Machine-learning estimates, not calculations

- ordered Hf0.5Zr0.5O2 (Pc), Ag–W complex (Ag_Zr–W_Zr), an ordered alloy: ML-estimated DFT-HSE06 Eb (Fermi level at the host's own trapped hole's level, energy released on pairing) 0.12 eV
- diamond-cubic Si, interstitial Ge (Ge_i) diffusion, +1 charge state: surrogate DFT-r2SCAN migration barrier 0.72 eV
- wurtzite ZnO, Ge–K complex (Ge_Zn–K_i): estimated DFT-HSE06 (remark: shallow levels aren't counted) (2+/+) double donor level below the conduction band 0.64 eV
- α-SnO (P4/nmm), Ge–In complex (Ge_Sn–In_Sn): estimated DFT-HSE06 Eb (Ge_Sn^{0} + In_Sn^{-} + h⁺ ⇌ (Ge_Sn-In_Sn)^{0}, energy released on pairing) 0.09 eV